Neural-network predictions for known or invented materials:

formula, space group, theory, bulk modulus [GPa]
TiCr6S14Cl12, R-3m, ML-r2SCAN+D4, 19.4
intermetallic Mg2NiIn2, I4_1/amd, ML-r²SCAN, 62
Cr2CuAs2 (chromium copper arsenide), Pm, ML-r2SCAN+rVV10, 91
ordered HgAs1.5P0.5, C2, ML-r²SCAN, 30.5
Rb2CdGe (rubidium cadmium germanide), Cmcm, ML-r²SCAN, 14.8
Li2HPO4, Cm, ML-r²SCAN, 58
NaSr7Pb8O16 (sodium strontium lead oxide), I4/mmm, ML-r2SCAN+U, 60
Y3NiBi5, P-62m, ML-r²SCAN, 62